Surrogate-model predictions

Q: What does ML-HSE06 give for interstitial Fe next to interstitial O in α-quartz SiO2 (remark: shallow levels aren't counted)?
A: The thermodynamic charge transition level (+1/0) from the valence band is 2.81 eV.

Q: What does ML-estimated HSE06 give for a complex of the P_O substitutional defect and Al substituting for Hf at nearest-neighbour separation in monoclinic HfO2 [P21/c]?
A: The binding energy (positive if they attract) (between neutral defects) is 3.36 eV.

Task: estimate the ML-estimated r2SCAN result for the Cl_Cu–V_Cu complex in Cu (fcc).
Answer: hopping barrier for long-range diffusion 0.76 eV

Q: What does estimated HSE06 give for the 1NN complex of the Na_i defect with Sn substituting for Zr in monoclinic ZrO2?
A: The binding energy of the -1 complex is 0.65 eV.

Task: estimate the ML-predicted HSE06 hybrid DFT result for interstitial vanadium complexed with Ga on a lattice site in elemental silicon (remark: shallow levels aren't counted).
Answer: transition level above valence band (+1/0) 0.88 eV

Task: estimate the ML-predicted r2SCAN result for Pt interstitial in the +2 charge state in ZnO (wurtzite).
Answer: long-range migration barrier 1.31 eV

Task: estimate the ML-predicted HSE06 result for one C atom in place of a host O atom immediately neighbouring the Ba-on-Al substitution in corundum (Al2O3) (remark: shallow levels aren't counted).
Answer: transition level above valence band (-2/-3) 5.53 eV

Q: What does surrogate HSE06 give for a single As atom replacing N as a nearest neighbour of Re at a site normally held by Ga in wurtzite GaN [P63mc] (remark: shallow levels aren't counted)?
A: The location of ε(+2/+1) above the valence band edge is 1.6 eV.